ML-r2SCAN+U predicts that Mn4Zn2Ni3O13 (R3m) has a mean acoustic wave velocity of 4.19 km/s.